1. Y2Ni7Al12 (P-6): ML-r2SCAN, quasi-harmonic to first order mean linear thermal expansion at 300 K by r2SCAN 10.8 10⁻⁶/K
2. a-Ga0.53Nb0.47O1.97: ML-r2SCAN with HSE06's shift (remark: a learned potential made the glass; this method failed a lab check) predicted Tauc gap 4.40 eV
3. TaNb4O8 (P63/mmc), (0001)-oriented surface: ML-DFT-r2SCAN adsorption energy of OH by r2SCAN -2.04 eV
4. amorphous Bi78Si13Al9 oxide: ML-r2SCAN+rVV10 (remark: a learned potential made the glass) density 7.56 g/cm³